Cd4HoLiS3Te3 in P21/m
functional: ML-r2SCAN and r2SCAN+rVV10
static k value: 11.8

P-3m1 BaMg2As2(0001) on I4/mcm KInTe2(100)
functional: ML-r2SCAN+rVV10
remark: this method failed a lab check
work of separation (WoS): 0.34 J m⁻²